Estimates, from a fitted model

Columns: ML-estimated average volume per atom [Å³]; ML-estimated formation enthalpy [eV/atom]; ML-estimated Knoop hardness [GPa]; ML-estimated θ_D [K]; ML-estimated melting point [kelvin]
Sm4NiIr: 25.5 -0.45 2.86 180 1134
Eu5SiI6O4: 28.5 -2.4 2.27 170 1277
CuGeF$_6$: 12.22 -2.4 3.43 330 798
Zn$_2$P$_3$H$_{19}$Si$_5$N$_2$O$_{13}$: 10.43 -1.4 2.13 390 661
LiBH$_8$C$_5$O$_4$: 9.14 -0.76 1.87 350 459
Ba$_7$INF$_4$: 30.7 -2.4 1.93 150 1158
K$_2$PtS$_4$N$_4$: 21.3 -0.11 1.22 200 584
KBi2LiS4: 24.7 -0.79 1.18 220 1073
cesium ruthenium fluoride Cs2RuF6: 19.22 -2.6 2.03 170 837
calcium manganese hydride Ca3MnH7: 11.02 -0.54 3.98 550 1232
Sr$_2$GeS$_4$: 25.3 -1.6 2.30 260 1500
Sr$_{11}$P$_7$O$_{28}$: 12.80 -3.3 4.89 450 1917
PrCo2Cu3O7: 11.28 -1.5 7.0 380 1471
SrB$_2$H$_{14}$N$_2$: 9.54 -0.34 1.59 350 521
GeCuTe4Rh: 24.8 -0.29 2.74 190 952
K$_2$YHN$_2$: 17.95 -0.77 2.89 300 953
Cd$_2$H$_3$NO$_3$: 11.47 -0.9 1.86 260 823
AsHC4F10: 13.13 -1.5 1.37 180 240
C$_9$H$_4$BrO$_3$S$_2$: 13.03 -0.11 2.15 240 530
orthorhombic Ba2SrInTe5 (Cmc21): 36.6 -1.5 1.68 160 1282
KNa3PbO4: 16.54 -1.5 2.14 290 1053
Na$_2$H$_6$I$_4$O$_4$F: 18.71 -1.1 0.79 170 514
tetragonal MgGaAsSe$_4$ (I-4): 25.5 -0.70 2.04 210 978
Nb$_3$B$_2$Ir$_5$: 13.45 -0.53 12.6 340 2205